| Formula | Symmetry | Functional | Energy of the lowest plasmon mode [eV] |
|---|---|---|---|
| Au8 In1 Mg8 Sc3 | P63/mmc, No. 194 | ML-r²SCAN | 10.7 |